Estimates, from a fitted model

compound | ML-estimated bulk modulus B [GPa]
HfZr6SiGe2C4: 163
GdTl6GaO12: 157
TeCl2: 14.9
Au2CaP4: 60
As4H4Cu7Cl2O24: 48.7
Fe1.51Mn0.49SiO4: 132
hafnium(II) oxide: 226
Ge0.1P0.9: 27.3
Cs2YbMoI9: 9.8
K2Bi4S7: 30.6
SmB0.6Si2.4Pt5: 200
NaYP2H2CO7: 52
CaSi12: 86
Ba0.3Ca0.7: 14.2
Ga0.35La0.65O2H: 95
GaS2: 30.2
AuCInZr: 136
Ag0.15Ni0.15Se0.665S0.035: 51
dipotassium tetrasulfide: 16.0
MnGaCu2 (No. 225): 108
F2: 4.01
RbEu(FeP)4: 62
Sr2MgBi2: 33.2
mullite-type Mn2LaO5: 141
Al2LaNi: 79
AlN2: 267
Ta3Si: 210
Mn2N2O7: 49.4
Tl1.47Cd0.53Mn2O7: 195
lead tetrafluorostannate: 31.9
KCl0.94Br0.06: 17.9
Ba2ZrH4O6: 54